The reference value for the ML-estimated highest optical mode frequency of Rb2MnBr6 is 240 cm⁻¹.
yeah RbBi3SeBr8 has an ML-estimated highest optical phonon frequency of 181 cm⁻¹
At room temperature the ML-estimated highest optical phonon frequency of CsNi2I2Cl3 is approximately 339 cm⁻¹.